| Compound | Symmetry | Case | Theory | Remark | Result |
|---|---|---|---|---|---|
| β-Ga1.5In0.5O3–β-AlGa0.5In0.5O3 heterointerface, strained to β-Ga2O3 (001) | - | - | an ML model of a dielectric-dependent hybrid with spin–orbit coupling | this method failed a lab check | VBO (β-In0.5Ga1.5O3 relative to β-AlIn0.5Ga0.5O3) 0.11 eV |
| TiNb6Se6Te2 | P6322 | - | ML-DFT (r2SCAN) | - | formation enthalpy -0.89 eV/atom |
| Fm-3m Cu(110) on P-4m2 Si3Ge(210) [diamond structure (310)] | - | - | ML-r2SCAN+rVV10 with HSE06 band edges | this method failed a lab check | electron Schottky barrier 0.49 eV |
| SnTaS4 | C2/m | - | ML-r2SCAN+rVV10 | - | predicted bandgap energy 0.00 eV |
| C4H2ClN3O2 | Pna2_1 | - | ML-r2SCAN+rVV10 | - | valence-band hole effective mass 6.9 m₀ |
| P63/mmc InSe(0001) on Pnma Sr2Si(100) | - | - | ML-r2SCAN+rVV10 | this method failed a lab check | separation work 0.62 J/m^2 |
| amorphous Co39Sc32Fe20Ni9 oxide | - | - | ML-r2SCAN+rVV10 | a learned potential made the glass | modulus of elasticity 113 GPa |
| SiSeS | P2_1/c | F at the S position | ML-r2SCAN+rVV10 with HSE06 band edges | further charges may be stable | (0/-) defect level above the top of the valence band 2.22 eV |